Estimates for ideal, clean interfaces

| Formula | Functional | Remark | Work of separation [J/m²] |
|---|---|---|---|
| CuPd(110) on TiO2(101) (anatase structure) | estimated r²SCAN+rVV10 | this method failed a lab check: a work of adhesion's change between two substrates | 1 |